Learned estimates of DFT results for materials that may not exist (not simulated directly):

At the ML model of a dielectric-dependent hybrid + spin-orbit coupling level, KNbO3/LaAl0.25Sc0.75O3 on PbSnO3(001) (remark: this method failed a lab check) shows a hole barrier from the first layer into the second of 0.30 eV.